Estimated by a model fitted to DFT

cubic LaN(100) with an orthorhombic Ca₂Si(001) overlayer by estimated r2SCAN+rVV10 -> work per unit area to separate the interface into two free surfaces 0.83 J/m2
cubic InP(111)B with a rhombohedral KPrS₂(0001) overlayer by estimated r2SCAN+rVV10 -> work per unit area to separate the interface into two free surfaces 0.54 J/m2
hexagonal Ta₂AlC(0001) with an orthorhombic Pd₇Se₄(110) overlayer by estimated r2SCAN+rVV10 -> work per unit area to separate the interface into two free surfaces 4.07 J/m2
Cmmm Ta5B6(010) on F-43m InSb(100) by estimated r2SCAN+rVV10 (remark: this method failed a lab check: work of separation) -> work per unit area to separate the interface into two free surfaces 2.29 J/m2
In(101) on Y-ended YB2(0001) (aluminium diboride structure) by estimated r2SCAN+rVV10 (remark: this method has passed no lab check, and failed one on pairs that react) -> reversible work per unit area to separate the interface into two free surfaces 2.13 J/m2
tetragonal MgGeP₂(001) with a tetragonal BaWO₄(001) overlayer by estimated r2SCAN+rVV10 -> work per unit area to separate the interface into two free surfaces 0.84 J/m2
tetragonal HfO₂(100) with an orthorhombic FeAl₆(100) overlayer by estimated r2SCAN+rVV10 (remark: this method failed a lab check: work of separation) -> work per unit area to separate the interface into two free surfaces 1.96 J/m2
rhombohedral Cs₂O(101̄4) with an orthorhombic PdSe₂(001) overlayer by estimated r2SCAN+rVV10 -> work per unit area to separate the interface into two free surfaces 0.57 J/m2
hexagonal Y₅Ge₃(101̄0) with a trigonal Ni₂In₃(011̄1) overlayer by estimated r2SCAN+rVV10 -> work per unit area to separate the interface into two free surfaces 2.13 J/m2
Pmmn RuB2(001) on C2/m TaSb2(001) by estimated r2SCAN+rVV10 -> work per unit area to separate the interface into two free surfaces 3.75 J/m2
trigonal Er₂O₂Se(0001) with an orthorhombic Ca₃SiO(100) overlayer by estimated r2SCAN+rVV10 -> work per unit area to separate the interface into two free surfaces 0.93 J/m2
orthorhombic Ni₃B(001) with a cubic Ag(111) overlayer by estimated r2SCAN+rVV10 -> work per unit area to separate the interface into two free surfaces 2.76 J/m2
Nb₂C(011̄2)–Ce(111) interface by estimated r2SCAN+rVV10 (remark: this method has passed no lab check, and failed one on pairs that react) -> reversible work per unit area to separate the interface into two free surfaces 2.92 J/m2
Pm-3m LaZn(110) on R-3m HgIn(11-20) by estimated r2SCAN+rVV10 -> work per unit area to separate the interface into two free surfaces 1.91 J/m2
F-43m ErNiSb(110) on I-42d CuInTe2(110) by estimated r2SCAN+rVV10 -> work per unit area to separate the interface into two free surfaces 1.58 J/m2
hexagonal MoSe₂(0001) with a tetragonal Nb₂₁S₈(100) overlayer by estimated r2SCAN+rVV10 (remark: this method failed a lab check: work of separation) -> work per unit area to separate the interface into two free surfaces 1 J/m2
Pm-3n Cr3Si(100) on P6/mmm NbB2(10-11) by estimated r2SCAN+rVV10 -> work per unit area to separate the interface into two free surfaces 4.35 J/m2
monoclinic Cu₆Sn₅(001) with a cubic ScS(100) overlayer by estimated r2SCAN+rVV10 -> work per unit area to separate the interface into two free surfaces 1.11 J/m2
orthorhombic Sr₂SnS₄(100) with a hexagonal Nb₃Te₄(101̄0) overlayer by estimated r2SCAN+rVV10 (remark: this method failed a lab check: work of separation) -> work per unit area to separate the interface into two free surfaces 1.06 J/m2
cubic FeRh(110) with a cubic PdCu₃(110) overlayer by estimated r2SCAN+rVV10 -> work per unit area to separate the interface into two free surfaces 3.54 J/m2
R-3m B13C2(0001) on P-3m1 Sc2C(0001) by estimated r2SCAN+rVV10 -> work per unit area to separate the interface into two free surfaces 4.22 J/m2
cubic CoSi(110) with a hexagonal Co(0001) overlayer by estimated r2SCAN+rVV10 -> work per unit area to separate the interface into two free surfaces 3.7 J/m2
orthorhombic LaScO₃(001) with a cubic LiAlGe(110) overlayer by estimated r2SCAN+rVV10 -> work per unit area to separate the interface into two free surfaces 1.89 J/m2
cubic SiC₂N₄(111) with a hexagonal NbAu₂(101̄0) overlayer by estimated r2SCAN+rVV10 (remark: this method failed a lab check: work of separation) -> work per unit area to separate the interface into two free surfaces 2.05 J/m2